Estimated by a model fitted to DFT

* face-centered cubic Pd(100)/cubic TiW(110) [bcc (110)] stack: ML-r2SCAN+rVV10 work of separation 5.35 J/m²
* face-centered cubic Ac(111)/monoclinic Al2O3(100) stack: ML-r2SCAN+rVV10 (remark: this method failed a lab check: work of separation) work of separation 0.63 J/m²